Estimates from a network trained on simulations

Ge5LiN2Sr5 [Pmmn], V_N× defect, N-rich; ML-r2SCAN meta-GGA; formation energy E_f 1.65 eV
In0.25Ga0.75As0.75Sb0.25/Ge, (001) orientation, at the in-plane lattice constant of InP; ML-HSE06 + SOC (remark: this method failed a lab check); band offset VBM(In0.25Ga0.75As0.75Sb0.25) − VBM(Ge) -0.39 eV